Q: What does ML-r2SCAN+rVV10 with HSE06 band edges give for Cmc21 Si2N2O(110) on Pmn21 Ag3AsS4(110)?
A: The barrier height for holes going from Si₂N₂O to Ag₃AsS₄ is -1.2 eV.

Task: estimate the ML-DFT-r2SCAN result for Zr₆GaP₂C₃ (space group R3̄m, no. 166).
Answer: compression modulus 160 GPa

Task: estimate the ML-r2SCAN+rVV10 result for the (20-5) surface of Cu3SeTe2 (space group C2/m).
Answer: surface energy σ 0.3 J m⁻²

Q: What does ML-r2SCAN+U give for Ni₂O₃F₃ (space group P1, no. 1)?
A: The hole mass is 12 m0.